Formula  Method  Mass density ρm [g/cc]
glassy Hf16.3Si8.8Ta3.9Ti3.6O67.3  an ML model of a learned potential  4.90